formula  symmetry  system  method  remark  result
Sr2AgSi (strontium silver silicide)  P21/m  -  ML-r²SCAN  -  formation energy from the elements -0.35 eV per atom
Ru(0001) on Mo-ended MoB2(0001) (rhombohedral MoB2 structure)  -  -  ML-r2SCAN+rVV10  this method failed a lab check  W_sep 5.71 J/m²
3C-SiC(110)/Sc3Si5 interface  -  -  ML-r²SCAN  -  interfacial energy σ 1.88 J/m²
ZrYO2N  Pnma  -  ML-r²SCAN  -  ε∞ (r2SCAN) 5.82
Li4B3C5  Cmm2  paired C-on-Li and Li-on-C antisites, charge: 0  ML-r²SCAN  -  energy required to interchange two atoms on nearby lattice sites 4.68 eV
Mg-Rh-Zn compound MgRhZn2  Fm-3m  (111) face  ML-r²SCAN  -  vacuum work function 3.59 eV
Sr-Si-Mg-O glass (cation ratio Sr:Si:Mg = 47:37:16)  -  -  an ML model of a learned potential  -  mass density 3.64 g/cm^3
Cr(110)/monolayer PtSe2  -  -  ML-r2SCAN+rVV10  -  work of adhesion W_adh for rigid separation 2.25 J/m²
TlClO4  P1  (1-10) face  ML-r²SCAN  -  IP 7.36 eV
BaLi2GeS4  I-4  (100) face  ML-r²SCAN  -  surface energy σ 0.48 J/m²
Li2PbO3 (lithium lead oxide)  C2/c  paired O-on-Pb and Pb-on-O antisites, charge: 0  ML-r²SCAN  -  energy required to interchange two atoms on nearby lattice sites 6.09 eV
MnSc2RuO6 (manganese scandium ruthenium oxide)  R3  at T = 300 K  ML-r2SCAN+U  -  kL (no isotope scattering) 7.6 W/m·K